# Properties predicted by machine learning (not simulated directly)

At the ML-r2SCAN level, a neutral N vacancy in C12H8CdN8 (C2/c) (N-rich) shows a formation energy of 2.0 eV.

According to ML-r2SCAN, a neutral Ge monovacancy in Ge4 Li1 Mg8 (Pm-3m, No. 221) (μ_Ge at the Ge-rich limit) has a formation energy of 1.7 eV.

At the ML-r2SCAN level, a neutral N vacancy in YGa4N5 (R3m) (N-rich) shows a formation energy of 1.6 eV.

At the ML-r2SCAN level, a neutral Ge monovacancy in Ba3 Ge4 Ru4 (P-3, No. 147) (μ_Ge at the Ge-rich limit) shows a formation energy of 3.3 eV.

At the ML-r2SCAN level, a neutral In monovacancy in yttrium indium oxide (Ibca, No. 73) (μ_In at the In-rich limit) shows a formation energy of 8.6 eV.

At the ML-r2SCAN level, a neutral Be vacancy in Zn2BeS3 (Cmc21) (Be-rich) shows a formation energy of 5.1 eV.

At the ML-r2SCANh level, a neutral Pd monovacancy in Ca1 Mg1 Pd2 (P4/mmm, No. 123) (μ_Pd at the Pd-rich limit) shows a formation energy of 1.2 eV.

At the ML-r2SCAN level, a neutral In monovacancy in Fe2 In1 Sc1 (Pmma, No. 51) (μ_In at the In-rich limit) shows a formation energy of 1.9 eV.

At the ML-r2SCAN+rVV10 level, a neutral Eu monovacancy in Ba1 Eu2 I6 (P-31m, No. 162) (μ_Eu at the Eu-rich limit) shows a formation energy of 3.7 eV.

According to ML-r2SCAN, a neutral Ge monovacancy in Ba6 Ge1 Pd2 (Fmmm, No. 69) (μ_Ge at the Ge-rich limit) has a formation energy of 1.5 eV.

At the ML-r2SCAN level, a neutral Ga monovacancy in Ga3 N4 Y1 (Cm, No. 8) (μ_Ga at the Ga-rich limit) shows a formation energy of 5.5 eV.

At the ML-r2SCAN level, a neutral As vacancy in Ti5CoAs4 (R-3m) (As-rich) shows a formation energy of 3.4 eV.

According to ML-r2SCAN, a neutral Ga monovacancy in Ga4 Sc1 (Im-3m, No. 229) (μ_Ga at the Ga-rich limit) has a formation energy of 0.1 eV.

At the ML-r2SCAN level, a neutral In monovacancy in Ag1 Cu1 In2 (Cmcm, No. 63) (μ_In at the In-rich limit) shows a formation energy of 0.4 eV.

According to ML-r2SCAN+rVV10, a neutral P vacancy in Sr3AsP2 (P-62m) (P-rich) has a formation energy of 2.3 eV.

According to ML-r2SCAN+U, a neutral Mo vacancy in Ba2MoSi2O7 (P-421m) (Mo-rich) has a formation energy of 1.5 eV.

According to ML-r2SCAN, a neutral N monovacancy in Ga2 In1 N3 (Cmc21, No. 36) (μ_N at the N-rich limit) has a formation energy of 2.2 eV.

At the ML-r2SCAN level, a neutral H monovacancy in Na4KO4(OH)3·2H2O (P-1, No. 2) (μ_H at the H-rich limit) shows a formation energy of 1.7 eV.

According to ML-r2SCAN, a neutral Hf monovacancy in C4 Ga1 Hf6 (Cmcm, No. 63) (μ_Hf at the Hf-rich limit) has a formation energy of 4.5 eV.

At the ML-r2SCAN+rVV10 level, a neutral O monovacancy in Cd1 Cu2 Ge1 O4 (Pmn21, No. 31) (μ_O at the O-rich limit) shows a formation energy of 3.0 eV.

At the ML-r2SCAN+rVV10 level, a neutral O monovacancy in Ca15 O3 Zn5 (Pm-3m, No. 221) (μ_O at the O-rich limit) shows a formation energy of 6.8 eV.

According to ML-r2SCAN, a neutral Ti vacancy in TiSnF6 (C2) (Ti-rich) has a formation energy of 13.9 eV.

According to ML-r2SCAN, a neutral Zr monovacancy in Fe1 Ta1 Zr1 (Amm2, No. 38) (μ_Zr at the Zr-rich limit) has a formation energy of 3.5 eV.

According to ML-r2SCAN, a neutral N monovacancy in B30 C6 Ca1 Mg2 N24 (P-3, No. 147) (μ_N at the N-rich limit) has a formation energy of 7.1 eV.

According to ML-r2SCAN, a neutral O monovacancy in Al1 Ca2 O6 Ta1 (Fm-3m, No. 225) (μ_O at the O-rich limit) has a formation energy of 7.0 eV.

According to ML-r2SCAN, a neutral Al monovacancy in Al28 Ca6 Ni7 Pr7 Sr1 (Cmcm, No. 63) (μ_Al at the Al-rich limit) has a formation energy of 1.4 eV.

According to ML-r2SCAN, a neutral N vacancy in La6Zn2N (P21/c) (N-rich) has a formation energy of 3.5 eV.

At the ML-r2SCAN level, a neutral Os monovacancy in Os5 Si3 (P63/mcm, No. 193) (μ_Os at the Os-rich limit) shows a formation energy of 0.3 eV.

According to ML-r2SCAN, a neutral Zr vacancy in Zr3MoAl8 (R3m) (Zr-rich) has a formation energy of 2.3 eV.

At the ML-r2SCAN level, a neutral O monovacancy in CH4LiO3P (P21/c, No. 14) (μ_O at the O-rich limit) shows a formation energy of 4.2 eV.

According to ML-r2SCAN, a neutral Gd monovacancy in Ag2 Gd2 S3 Se1 (C2, No. 5) (μ_Gd at the Gd-rich limit) has a formation energy of 7.7 eV.

According to ML-r2SCAN+rVV10, a neutral Cs vacancy in Cs5U2S4ICl8 (Immm) (Cs-rich) has a formation energy of 4.2 eV.